{"compound": "PbV12O30", "space_group": "P1", "system": "V migration by the interstitial mechanism, charge: 3, path: the easiest", "method": "ML-r²SCAN on a learned potential's paths", "migration barrier [eV]": 1.42}
{"compound": "rhombohedral K4Ga6Sb11", "space_group": "R3", "method": "ML-r2SCAN", "mean lattice thermal conductivity with one isotope of each element at 300 K by the Boltzmann equation in r2SCAN [W/(m K)]": 0.54}
{"compound": "monoclinic Nb6AlBO18", "space_group": "Pc", "system": "(10-1) facet", "method": "ML-r2SCAN", "ionization potential [eV]": 7.42}
{"compound": "tetragonal In14Fe2CuNi9Sn6", "space_group": "P4/mmm", "method": "ML-r2SCAN", "bulk modulus [GPa]": 94}
{"compound": "a-SiO2–CaO–SrO–Ga2O3 (76.7 mol% SiO2, 11.4 mol% CaO, 8.3 mol% SrO, 3.6 mol% Ga2O3)", "method": "ML-r2SCAN", "remark": "a learned potential made the glass", "static dielectric constant": 5.92}
{"compound": "trigonal Ta4V3Si3Ni5", "space_group": "P312", "method": "ML-r2SCAN", "predicted band gap [eV]": 0.00}
{"compound": "monoclinic Cu3Sc2IrO6", "space_group": "C2/m", "method": "ML-r²SCAN, quasi-harmonic to first order", "mean linear thermal expansion at 300 K by r2SCAN [10⁻⁶/K]": 3.8}
{"compound": "rhombohedral CaGaSiSnPd", "space_group": "R3", "method": "ML-r2SCAN", "formation energy [eV/atom]": -0.51}
{"compound": "Li2SrBr4", "space_group": "Pnma", "system": "Sc on Sr's site", "method": "ML-r²SCAN with HSE06 band edges", "remark": "further charges may be stable", "transition level above valence band (+1/0) [eV]": 3.52}
{"compound": "amorphous Ag77Ga20In3 oxide", "method": "ML-r²SCAN with HSE06's shift", "remark": "a learned potential made the glass; this method failed a lab check", "predicted Tauc gap [eV]": 1.91}
{"compound": "Yb3Si5 on Ga2AsSb(110)", "method": "ML-r2SCAN", "interface energy [J/m²]": 0.19}
{"compound": "orthorhombic La6Nb3Hg4Ir4O29", "space_group": "Pmm2", "method": "ML-r2SCAN", "plasma frequency [eV]": 0.85}
{"compound": "a-SiO2–B2O3 (83.7 mol% SiO2, 16.3 mol% B2O3)", "method": "ML-r2SCAN", "remark": "a learned potential made the glass", "static dielectric constant": 3.66}
{"compound": "monoclinic Ti3V5O16", "space_group": "Cm", "method": "ML-r²SCAN+U and HSE06", "electronic permittivity": 5.63}
{"compound": "cubic Fe3Al13", "space_group": "Im-3m", "method": "ML-r2SCAN", "formation energy [eV/atom]": -0.10}
{"compound": "Zr7ScTa2P10", "space_group": "P4/mmm", "system": "(001) surface", "method": "ML-r2SCAN", "work function [eV]": 4.75}
{"compound": "orthorhombic Pt5Sn", "space_group": "Cmmm", "method": "ML-r2SCAN", "bulk modulus [GPa]": 236}
{"compound": "Ta3SiB3Pd2", "space_group": "P-3m1", "method": "ML-r²SCAN, quasi-harmonic to first order", "mean linear thermal expansion at 300 K by r2SCAN [10⁻⁶/K]": 7.6}
{"compound": "Ag3SnP7", "space_group": "P21/m", "method": "ML-HSE06", "predicted band gap [eV]": 0.96}
{"compound": "junction between AgTaO3 and PbTiO3 on YInO3(001)", "method": "an ML model of a dielectric-dependent hybrid+SOC", "remark": "this method failed a lab check", "hole barrier from the first layer into the second [eV]": -0.51}
{"compound": "monoclinic SrSn3S4", "space_group": "Pm", "system": "C substituting for S, in the growth that favours it most", "method": "ML-r²SCAN+rVV10 with HSE06 band edges", "remark": "further charges may be stable", "formation energy with Fermi level in mid gap [eV]": 3.11}
{"compound": "trigonal NaAc4AuO8", "space_group": "P3", "method": "ML-HSE06", "predicted band gap [eV]": 3.32}
{"compound": "junction between CdMgTe (75% Cd) and ZnTe on MgTe(001)", "method": "ML-HSE06+SOC", "remark": "this method failed a lab check", "electron barrier from the first layer into the second [eV]": 0.23}
{"compound": "face-centered cubic Pb(100)/cubic K2SnCl6(100)", "method": "ML-r²SCAN+rVV10 with HSE06 band edges", "remark": "this method failed a lab check", "electron barrier [eV]": 0.50}
{"compound": "a-TiO2–GeO2–Bi2O3 (71.7 mol% TiO2, 21.4 mol% GeO2, 7 mol% Bi2O3)", "method": "ML-r²SCAN+rVV10", "remark": "a learned potential made the glass", "formation energy [eV/atom]": -2.76}
{"compound": "hexagonal Ba3RhAg2In3", "space_group": "P-62m", "method": "ML-r2SCAN", "predicted band gap [eV]": 0.00}
{"compound": "monoclinic CaY2Po4", "space_group": "P2/m", "method": "ML-r²SCAN+rVV10", "electron effective mass [m_e]": 0.37}
{"compound": "Zr6ScIn5", "space_group": "P-43m", "method": "ML-r2SCAN", "predicted band gap [eV]": 0.00}
{"compound": "triclinic C24H24O2S6", "space_group": "P-1", "system": "H vacancy (V_H) diffusion, ion charge: 1, path: the easiest", "method": "ML-HSE06 on a learned potential's paths", "migration barrier [eV]": 0.69}
{"compound": "monoclinic BaPd2Se4", "space_group": "P2_1/m", "method": "ML-r2SCAN", "electronic permittivity by r2SCAN": 10.9}
{"compound": "Sb(0001) on CoSi(110)", "method": "ML-r²SCAN+rVV10", "remark": "this method failed a lab check", "work of separation [J/m²]": 0.94}
{"compound": "tetragonal Mn2Ru5Al", "space_group": "P4/mmm", "system": "(111) facet", "method": "ML-r2SCAN", "surface energy [J/m2]": 2.52}